Machine-learning estimates, not calculations

ML-estimated HSE06 gives an Al–Zn defect pair (Al_Zr–Zn_Si) in O4 Si1 Zr1 [I4_1/amd, tetragonal] (remark: shallow levels aren't counted) an acceptor ionization energy (0/1-) of 1 eV.
ML-HSE06 predicts that a B–Fe defect pair (B_Si–Fe_Si) in Hf1 O4 Si1 [I4_1/amd, tetragonal] has a binding energy (Fermi energy at the conduction band edge, energy released on pairing) of -0.49 eV.
ML-estimated r2SCAN predicts that C_i diffusion in β-Si3N4 [P6_3/m, hexagonal] (q=0) has a migration barrier of 1.11 eV.
ML-predicted HSE06 predicts that a F–P defect pair (F_As–P_In) in CuAu-type In0.5Ga0.5As (compositionally ordered alloy) (remark: shallow levels aren't counted) has a (1+/0) defect level above the top of the valence band of 0.58 eV.
surrogate r2SCAN predicts that Ag_i diffusion in diamond-cubic Ge [Fd-3m, cubic] (q=0) has a migration barrier of 0.23 eV.
ML-HSE06 predicts that an Ag–K defect pair (Ag_W–K_W) in 2H-WSe2 (remark: shallow levels aren't counted) has a (1-/2-) defect level above the top of the valence band of 0.75 eV.
estimated HSE06 predicts that a Nb–Te defect pair (Nb_Zr–Te_O) in monoclinic ZrO2 [P2_1/c, monoclinic] has a binding energy ((Nb_Zr-Te_O)^0 from Nb_Zr^0 + Te_O^0, energy released on pairing) of 0.53 eV.
surrogate HSE06 predicts that Mg on Sn's site next to Mg on Sn's site in rutile SnO2 [P42/mnm] has a binding energy (Fermi energy at the conduction band edge, energy released on pairing) of -1.55 eV.
estimated r2SCAN gives Sn_i diffusion in 4H-SiC [P6_3mc, hexagonal] (q=+1) a migration barrier of 2.9 eV.
ML-estimated HSE06 predicts that a W–N defect pair (W_Be–N_i) in wurtzite BeO [P6_3mc, hexagonal] (remark: shallow levels aren't counted) has a (2+/1+) defect level above the top of the valence band of 2.51 eV.
ML-HSE06 predicts that an As–Ti defect pair (As_Mg–Ti_Mg) in Mg1 O1 [Fm-3m, cubic] has a binding energy ((As_Mg-Ti_Mg)^3+ from As_Mg^1+ + Ti_Mg^2+, energy released on pairing) of -0.43 eV.
ML-estimated HSE06 predicts that a N–vacancy defect pair (N_S–Va_Mo) in 2H-MoS2 [P6_3/mmc, hexagonal] has a binding energy (Fermi energy at mid-gap, energy released on pairing) of 0.05 eV.